# Machine-learning estimates for possibly hypothetical materials (not first-principles results)

We ran ML-r²SCAN on HfZnAsN (P4/nmm) and found that its high-frequency dielectric constant is 12.3.

When the (010) surface of Cu3Ge2Sb5 (P1) is calculated with ML-r2SCAN+rVV10, the E_vac − EF is 4.69 eV.

When amorphous Ta51Sr37Se12 oxide is calculated with an ML model of a learned potential, the volumetric mass density is 5.87 g cm⁻³.

We ran ML-r²SCAN on a ScSe/Ge(111) Schottky junction and found that its γ_int is 0.24 J m⁻².

When a Li-for-Mg substitution in MgCuP (Pnma) is calculated with ML-HSE (remark: further charges may be stable), the acceptor ionization energy (0/−) is 0.01 eV.

We ran ML-r2SCAN+rVV10 on C20H17NO (P-1) and found that its hole effective mass is 8.9 m0.

We ran ML-r²SCAN on Ag and Cu on each other's sites in AgCuGe2O4 (I-42m) (charge: 0) and found that its site-exchange energy for two neighboring atoms is 0.02 eV.

When HfSi deposited on amorphous SiO2 is calculated with ML-r²SCAN (remark: a learned potential made the glass; this method failed a lab check), the eWF is 3.87 eV.

When C2H9NbN4O4S (P-1) is calculated with ML-r2SCAN+rVV10, the conduction-band effective mass is 6.9 m0.

When the SrGe2S2Cl6 (0 1 -1) surface (P-1) (from the bulk band edges) is calculated with ML-HSE, the VBM depth below vacuum is 7.86 eV.

We ran ML-GGA-PBEsol on the Zr3Al (3 1 0) surface (Pm-3n) and found that its E_vac − EF is 3.73 eV.

When Hf0.61Y0.2Mg0.19OxNy glass (N/(N+O) = 0.3) is calculated with ML-r2SCAN with HSE06's shift (remark: a learned potential made the glass; this method failed a lab check), the predicted optical band gap (Tauc) is 3.71 eV.

We ran an ML model of the study of adsorption in HSE06 (starting from r2SCAN's structures) on the AuTa4Nb4 (1 1 0) surface (I4/mmm) and found that its H adsorption energy (HSE06) is -1.18 eV.

We ran ML-r2SCAN with hybrid band edges on the 4H-SiC–amorphous In0.7P0.3O1.8 interface (remark: a learned potential made the glass; this method failed a lab check) and found that its CBO (In0.7P0.3O1.8 relative to 4H-SiC) is -1.18 eV.

When Na2MgGa4Te8 (P1) is calculated with ML-r²SCAN, the shear modulus is 10.8 GPa.

When Ca3La2AlF15 (C2/c) is calculated with ML-HSE, the predicted bandgap is 9.21 eV.